| formula | symmetry | case | theory | remark | result |
|---|---|---|---|---|---|
| YLuSc6Br2O11 | P-1 | - | ML-hybrid DFT (HSE06) | - | high-frequency dielectric constant 3.75 |
| Sn(100) on Pt2Si(101) (ThH2 structure) | - | - | ML-r2SCAN+rVV10 | this method failed a lab check | work of separation W_sep 1.93 J m-2 |
| c-BN(110) with a Zr2Ni overlayer | - | - | ML-DFT (r2SCAN) | - | areal energy density of the interface 2.58 J m-2 |
| intermetallic Ir3Ni(001) | P4/nmm | - | ML-DFT (r2SCAN) | - | r²SCAN adsorption energy of F -0.39 eV |
| Ti3SnN2 (titanium tin nitride) | P6_3/mmc | (10-11)-oriented surface | ML-DFT (PBEsol) | - | γ_surf 1.60 J m-2 |
| InAlAs2(110) with a Mo3S4 overlayer | - | - | ML-DFT (r2SCAN) | - | areal energy density of the interface 0.60 J m-2 |
| junction between AlSb0.3125As0.6875 and Al0.875In0.125As, coherently strained to (001)-oriented InP | - | - | ML-HSE06+SOC | this method failed a lab check | valence band offset (AlAs0.6875Sb0.3125 relative to In0.125Al0.875As) 0.25 eV |
| SrIr/a-Al2O3 interface | - | - | ML-DFT (r2SCAN) | a learned potential made the glass | work of adhesion Wad for rigid separation 1.94 J m-2 |